Estimates, from a fitted model

Columns: ML-estimated enthalpy of formation [eV atom⁻¹]; ML-estimated thermal conductivity [W/(m K)]; ML-estimated compression modulus [GPa]
Ni5Sc2 is -0.46, 25.9, 147
NaSn2Br5 is -1.07, 0.448, 16.7
CIr is 0.21, 53, 311
Ni2Ti is -0.37, 14.5, 184
DyHg3SBr4 is -1.08, 0.375, 22.8
Hf0.6Zr0.4Fe2 is -0.29, 15.7, 158
Ca2MgN2 is -0.94, 4.84, 86
P3Tm is -0.86, 3.90, 81